Calculated results with some random noise added

Task: estimate the approximate DFT-HSE06 result for a B–Sn defect pair (BSi–SnSi) in quartz (silica) (P3₂21, No. 154) (remark: the host may rearrange around B_Si–Sn_Si(+1)).
Answer: association energy for B_Si¹⁺ + Sn_Si⁰ ⇌ (B_Si-Sn_Si)¹⁺ (positive if bound) 0.33 eV

Q: What does approximate DFT-HSE06 give for Zn vacancy in zinc-blende ZnS (F-43m)?
A: The (0/2-) defect level above the top of the valence band is 0.56 eV.

Task: estimate the approximate DFT-HSE06 result for Si on Ga's site next to a vacancy of As in CuAu-I ordered InGaAs2 (P-4m2) (an ordered alloy).
Answer: (1+/0) defect level above the top of the valence band 0.39 eV

Q: What does approximate DFT-HSE06 give for a Si–Zn defect pair (SiAs–ZnGa) in zincblende gallium arsenide (F-43m, No. 216)?
A: The association energy for neutral pair from neutral constituents (positive if bound) is -0.12 eV.

Q: What does approximate DFT-HSE06 give for a Ge–La defect pair (GeZr–LaZr) in baddeleyite (zirconia)?
A: The (0/1-) defect level above the top of the valence band is 1.2 eV.

Task: estimate the approximate DFT-HSE06 result for a Ti–Y defect pair (TiHf–YHf) in hafnium oxide (HfO₂) (Pca2₁, No. 29).
Answer: association energy for Ti_Hf⁰ + Y_Hf⁰ ⇌ (Ti_Hf-Y_Hf)⁰ (positive if bound) 0.05 eV

Q: What does approximate DFT-HSE06 give for Pt diffusing interstitially in magnesium oxide (MgO) (Fm-3m, No. 225) (rock-salt, q=0)?
A: The 3D migration barrier is 1.12 eV.

Task: estimate the approximate DFT-HSE06 result for Ge on Si's site next to P on Si's site in 4H-SiC (P63mc).
Answer: association energy for E_F = E_v + E_g/2 (positive if bound) 0.11 eV